Ba$_{6}$Mg$_{23}$ [Fm-3m] / ML-r²SCAN / electrical resistivity at 300 K 95 μΩ cm
tetragonal TaMoN(001)/orthorhombic Ba$_{2}$In$_{2}$O$_{5}$(100) / ML-r2SCAN+rVV10 with HSE06 band edges (remark: this method failed a lab check) / E$_{c}$ − E$_{F}$ at the interface 0.45 eV
amorphous Si90La10 oxynitride with 22% N / ML-r²SCAN (remark: a learned potential made the glass) / estimated bandgap with tail states 3.51 eV
amorphous As51Sb5Te39Ga5 / ML-HSE (remark: a learned potential made the glass) / estimated E$_{g}$ excluding tail states 1.39 eV
GdMo$_{16}$O$_{44}$ (10-17) surface [R-3] / ML-r²SCAN / work function 5.54 eV
ordered Hg$_{0.5}$Zn$_{0.5}$Te$_{0.5}$S$_{0.5}$ [R3m], point defect In$_\text{Zn}$ / ML-DD-RSH-CAM (remark: further charges may be stable) / E(0/1+) - E$_{VBM}$ 0.88 eV
Y(10-10)/single-layer BiOI contact / ML-r2SCAN+rVV10 / unrelaxed work of separation W$_{sep}$ 1.32 J/m2
Mo$_{4}$N$_{2}$H [I-4m2] / ML-r²SCAN / estimated band gap 0.00 eV
CuSnS$_{2}$ [P2] / ML-r²SCAN / m$_{e}$* 0.57 m₀
Ag4Se [P-6] / ML-HSE / estimated band gap 0.00 eV
BiSc$_{3}$O$_{6}$ [P2/c], vacancy-mediated O self-diffusion, ion charge: -2, path: the easiest / ML-r2SCAN on a learned potential's paths / migration barrier 0.84 eV
a-AlYSiBON (17.1 at.% Al, 10.7 at.% Y, 10.3 at.% Si, 1.6 at.% B, 51.2 at.% O and 9 at.% N) / ML-r2SCAN+rVV10 (remark: a learned potential made the glass) / modulus of elasticity 119 GPa
Ta-terminated TaB$_{2}$(0001)/Mo(110) interface / ML-r2SCAN+rVV10 (remark: this method failed a lab check) / work of interfacial separation per unit area 5.82 J/m2
LuLaAl [Pnma] / ML-r²SCAN / estimated band gap 0.00 eV
W(110) on CuAlO2(01−12) (delafossite structure) / ML-r2SCAN+rVV10 with HSE06 band edges / E$_{c}$ − E$_{F}$ at the interface 1.86 eV
Ba21Sr8La3Au4 [P-42m], (111) surface / ML-r²SCAN / work function 2.42 eV
interface of CdSe with CdS, (110) orientation, at the in-plane lattice constant of Ge / ML-HSE06+SOC (remark: this method failed a lab check) / conduction-band edge of CdS above that of CdSe 0.07 eV
KMgF$_{3}$(110)/Pd(001) interface / ML-r2SCAN+rVV10 with HSE06 band edges / E$_{c}$ − E$_{F}$ at the interface 4.01 eV
Y3Pt on amorphous HfO2 / ML-r²SCAN (remark: a learned potential made the glass; this method failed a lab check) / WF_eff 3.28 eV
RbSb$_{2}$Se$_{4}$ [P-1] / ML-r²SCAN / κ$_{L}$ (avg., isotopically pure, 300 K, r2SCAN-BTE) 0.55 W m-1 K-1
Sr$_{2}$BiNbO$_{6}$ (010) surface [P2$_{1}$/c], from the bulk band edges / ML-r²SCAN / E$_{vac}$ − E$_{VBM}$ 5.31 eV
a-ZrYON (21.4 at.% Zr, 14.9 at.% Y, 60.5 at.% O and 3.2 at.% N) / ML-r2SCAN+rVV10 (remark: a learned potential made the glass) / density 5.35 g/cm³
Si$_{8}$Ge$_{16}$F$_{3}$ [Cmm2] / ML-r²SCAN / modulus of elasticity in shear 39.2 GPa
CrSb$_{7}$O$_{19}$ [Pc], temperature: 300 / ML-r²SCAN / κ$_{L}$ (avg., isotopically pure, 300 K, r2SCAN-BTE) 18.4 W m-1 K-1
a-ITZO (In:Sn:Zn = 68:20:12) / ML-r2SCAN+rVV10 (remark: a learned potential made the glass) / density 6.73 g/cm³
CaTiN$_{2}$ [P4/nmm] / ML-r2SCAN+rVV10 / modulus of elasticity in shear 58 GPa
a-Si-N-H-O (15 at.% N, 6 at.% H and 4 at.% O, balance Si, ρ = 1.530 g/cm³) / ML-r2SCAN+rVV10 (remark: a learned potential made the glass) / ΔE$_{f}$ -0.01 eV per atom
K$_{2}$RbLiSi$_{2}$Ge$_{5}$ [Pnma] / ML-r²SCAN / α$_{V}$/3 at 300 K 20.5 ×10⁻⁶ K⁻¹
InAl$_{2}$As$_{3}$ [Pm], temperature: 300 / ML-r2SCAN+rVV10 / κ$_{L}$ (avg., isotopically pure, 300 K, r2SCAN-BTE) 22.7 W m-1 K-1
a-La-Nb-O (cation ratio La:Nb = 83:17) / ML-r2SCAN+rVV10 (remark: a learned potential made the glass) / ΔE$_{f}$ -3.58 eV per atom
BiHfTaO$_{6}$ [P4$_{2}$nm] / ML-r2SCAN+U and HSE06 / electronic dielectric constant 4.96
VCr$_{2}$AlB$_{4}$ (001) surface [Pmmm] / an ML model of the study of adsorption in HSE06 (starting from r2SCAN's structures) / hydrogen adsorption energy calculated with the HSE06 hybrid functional -0.65 eV